Machine-learning estimates for materials that may not exist (not simulated directly):

Task: estimate the ML-r2SCAN meta-GGA result for CaTi6Al8Pd3 (space group P2/m).
Answer: elastic tensor component C33 192 GPa

Task: estimate the ML-r2SCAN+U result for ZrNbCr2Co2O12 (space group P3).
Answer: elastic tensor component C33 285 GPa

Q: What does ML-r2SCAN meta-GGA give for the Ba-Ir-In-Sn compound Ba2Ir3InSn4 (space group F-43m, No. 216)?
A: The elastic tensor component C33 is 124 GPa.

Task: estimate the ML-r2SCAN+U result for Ba3Fe2(PO4)4 (space group P2_1/c, No. 14).
Answer: elastic tensor component C33 132 GPa

Q: What does ML-r2SCAN meta-GGA give for SrRu2SiAs (space group I4mm, No. 107)?
A: The elastic tensor component C33 is 93 GPa.

Q: What does ML-r2SCAN meta-GGA give for the Sr-Sc-Ir-Sn compound Sr2ScIr4Sn3 (space group P-4m2, No. 115)?
A: The elastic tensor component C33 is 165 GPa.

Task: estimate the ML-r2SCAN meta-GGA result for the ruthenium cobalt silicide Ru3CoSi4 (space group Pmmm, No. 47).
Answer: elastic tensor component C33 445 GPa

Q: What does ML-r2SCAN meta-GGA give for Sc6Mn13C4S2 (space group P1)?
A: The elastic tensor component C33 is 179 GPa.

Q: What does ML-r2SCAN meta-GGA give for Tl2CaO4 (space group Pnma)?
A: The elastic tensor component C33 is 189 GPa.

Task: estimate the ML-r2SCAN meta-GGA result for the Y-Ga-Pt-Rh compound Y3Ga4PtRh (space group C2/m, No. 12).
Answer: elastic tensor component C33 169 GPa

Task: estimate the ML-r2SCAN+U result for Ni2Zn3Cr(PO4)6 (space group R3).
Answer: elastic tensor component C33 157 GPa

Task: estimate the ML-r2SCAN meta-GGA result for Sc3NbSi2N2 (space group P3m1, No. 156).
Answer: elastic tensor component C33 285 GPa

Task: estimate the ML-r2SCAN meta-GGA result for the scandium rhodium titanium boride Sc2Rh5TiB2 (space group P4/mbm, No. 127).
Answer: elastic tensor component C33 348 GPa

Q: What does ML-r2SCAN meta-GGA give for the Hf-V-Co compound Hf2VCo3 (space group P4/mmm, No. 123)?
A: The elastic tensor component C33 is 272 GPa.

Task: estimate the ML-r2SCAN meta-GGA result for the Mg-Fe-Zn compound MgFe17Zn8 (space group P4/m, No. 83).
Answer: elastic tensor component C33 187 GPa

Task: estimate the ML-r2SCAN+rVV10 result for SnMo2O8 (space group C2/m).
Answer: elastic tensor component C33 56 GPa

Task: estimate the ML-r2SCAN meta-GGA result for the Ca-Rh compound Ca3Rh (space group C2/m, No. 12).
Answer: elastic tensor component C33 42 GPa

Task: estimate the ML-r2SCAN meta-GGA result for the yttrium iridium palladium carbide YIr2PdC (space group P4/mmm, No. 123).
Answer: elastic tensor component C33 385 GPa

Q: What does ML-r2SCAN meta-GGA give for the titanium iron arsenide Ti2FeAs2 (space group P6_3/mmc, No. 194)?
A: The elastic tensor component C33 is 196 GPa.

Task: estimate the ML-r2SCAN meta-GGA result for Y8PdGe3Te4 (space group R-3m, No. 166).
Answer: elastic tensor component C33 106 GPa

Task: estimate the ML-r2SCAN meta-GGA result for the Zr-Al compound Zr5Al (space group Cmmm, No. 65).
Answer: elastic tensor component C33 132 GPa

Q: What does ML-r2SCAN meta-GGA give for the copper cadmium arsenide CuCdAs (space group R3m, No. 160)?
A: The elastic tensor component C33 is 99 GPa.

Task: estimate the ML-r2SCAN+rVV10 result for C10H12Na2N10O2 (space group P21/c).
Answer: elastic tensor component C33 35 GPa

Task: estimate the ML-r2SCAN+rVV10 result for C2H10N2O12Te4Zn3 (space group P-1, No. 2).
Answer: elastic tensor component C33 52 GPa

Q: What does ML-r2SCAN meta-GGA give for the U-Pd-Ga compound U3PdGa2 (space group P4/mmm, No. 123)?
A: The elastic tensor component C33 is 131 GPa.

Task: estimate the ML-r2SCAN meta-GGA result for the niobium nickel gallium germanide Nb3NiGa3Ge2 (space group P-62m, No. 189).
Answer: elastic tensor component C33 242 GPa

Task: estimate the ML-r2SCAN meta-GGA result for CaAl2ZnTe2S3 (space group R-3m).
Answer: elastic tensor component C33 36 GPa

Task: estimate the ML-r2SCAN+rVV10 result for the mercury zinc indium iodide HgZn2In2I6 (space group P1, No. 1).
Answer: elastic tensor component C33 20 GPa

Task: estimate the ML-r2SCAN+rVV10 result for strontium monogermanide (space group P-6m2, No. 187).
Answer: elastic tensor component C33 81 GPa

Q: What does ML-r2SCAN meta-GGA give for the zirconium rhodium phosphide Zr6RhP2 (space group P-62m, No. 189)?
A: The elastic tensor component C33 is 197 GPa.

Q: What does ML-PBEsol+U give for Ca7HfVCu21O31 (space group P1, No. 1)?
A: The elastic tensor component C33 is 188 GPa.

Q: What does ML-r2SCAN meta-GGA give for TiCu2SnGe (space group C2/m)?
A: The elastic tensor component C33 is 175 GPa.